# Predictions of a model fitted to DFT for known or invented materials (not calculations)

ML-HSE06 hybrid DFT predicts that amorphous Si64Ta32Y4 oxide (remark: a learned potential made the glass) has an estimated bandgap with tail states of 5.19 eV.